ML-r²SCAN+rVV10 gives α-beryllium sulfate a vibrational free energy (1000 K) of -91 meV/atom.
ML-r²SCAN gives CoSb2-type iridium pernitride a vibrational free energy (1000 K) of -107 meV/atom.
ML-r²SCAN+rVV10 predicts that Ni2SbTe2 [P6_3/mmc, No. 194] has a vibrational free energy (1000 K) of -431 meV/atom.
ML-r²SCAN+U gives selenium disulfide [P4_2/mnm, No. 136] a vibrational free energy (1000 K) of -393 meV/atom.
ML-r²SCAN+rVV10 predicts that CuGdSrTe3 [Cmcm, No. 63] has a vibrational free energy (1000 K) of -525 meV/atom.
ML-r²SCAN+rVV10 gives CoH2C4PO4 [Cmce, No. 64] a vibrational free energy (1000 K) of -112 meV/atom.
ML-r²SCAN+rVV10 predicts that MgS2Zn [Pna2_1, No. 33] has a vibrational free energy (1000 K) of -320 meV/atom.
ML-r²SCAN predicts that Co2Sr [Fd-3m, No. 227] has a vibrational free energy (1000 K) of -453 meV/atom.
ML-r²SCAN+U gives GaHS2 [Pmn2_1, No. 31] a vibrational free energy (1000 K) of -224 meV/atom.
ML-r²SCAN gives Zn(NH2)F [I4mm] a vibrational free energy (1000 K) of -87 meV/atom.
ML-r²SCAN predicts that CuF12Hg6 [Pmma, No. 51] has a vibrational free energy (1000 K) of -418 meV/atom.
ML-r²SCAN predicts that cesium iodate [R3c, No. 161] has a vibrational free energy (1000 K) of -370 meV/atom.
ML-r²SCAN gives Be2O7RaSi2 [Pmn2_1, No. 31] a vibrational free energy (1000 K) of -132 meV/atom.
ML-r²SCAN predicts that Ba2SrCa2Ge2N6 [C2/c] has a vibrational free energy (1000 K) of -284 meV/atom.
ML-r²SCAN+rVV10 predicts that Ba3LaFe2Ag3O9 [P31m] has a vibrational free energy (1000 K) of -342 meV/atom.
ML-r²SCAN+rVV10 gives Bi2Cl7Li [P-1, No. 2] a vibrational free energy (1000 K) of -458 meV/atom.
ML-r²SCAN+rVV10 predicts that Rb2S5Si2 [C2/c, No. 15] has a vibrational free energy (1000 K) of -364 meV/atom.
ML-r²SCAN+U predicts that YV4Bi7O22 [P321] has a vibrational free energy (1000 K) of -280 meV/atom.
ML-r²SCAN predicts that Sc2Ir2O7 [Fd-3m] has a vibrational free energy (1000 K) of -206 meV/atom.
ML-r²SCAN+rVV10 predicts that HgS2Zn [Pna2_1, No. 33] has a vibrational free energy (1000 K) of -422 meV/atom.
ML-r²SCAN predicts that BaMgO5Sc2 [P-1, No. 2] has a vibrational free energy (1000 K) of -225 meV/atom.
ML-r²SCAN gives BaO6PtTe [P312, No. 149] a vibrational free energy (1000 K) of -225 meV/atom.
ML-r²SCAN predicts that ScTaGaCoSe4 [I-42d] has a vibrational free energy (1000 K) of -436 meV/atom.
ML-r²SCAN predicts that AcGe3LaN6 [Cmce, No. 64] has a vibrational free energy (1000 K) of -228 meV/atom.